Approximate values from a learned model for known or invented materials

Within ML-r2SCAN+rVV10, the ScPS4 bilayer (remark: this method failed a lab check) is found to have a work of separation W_sep of 0.229 J/m².
Within ML-r2SCAN+rVV10, bilayer MnGa2S4 (remark: this method failed a lab check) is found to have a work of separation W_sep of 0.298 J/m².
the RuSCl2 bilayer was studied in ML-r2SCAN+rVV10 (remark: this method failed a lab check), where its work of separation W_sep equals 0.257 J/m².
bilayer CdSbTe3 was studied in ML-r2SCAN+rVV10 (remark: this method failed a lab check), where its work of separation W_sep equals 0.347 J/m².